# Neural-network predictions for known or invented materials

[ML-HSE06 with spin–orbit coupling] Si0.9375Ge0.0625/Si0.1875Ge0.8125 on In0.25Ga0.75As(110) (remark: this method failed a lab check): E_v(first layer) - E_v(second layer) = -0.4 eV
[ML-r2SCAN, quasi-harmonic to first order] Zn14Cu11TeAu2 (P-4m2): r2SCAN-calculated average linear thermal expansivity at T = 300 K = 19 10⁻⁶/K
[ML-r2SCAN+rVV10] FrLaCa2AsBr5 (P-3m1), neutral Br vacancy defect, Br-rich: defect formation energy = 4.3 eV
[ML-r2SCAN with hybrid band edges] a-Al0.5Si0.5O1.07P0.46 on a 4H-SiC substrate (remark: a learned potential made the glass; this method failed a lab check): E_c(insulator) - E_c(semiconductor) = 1.6 eV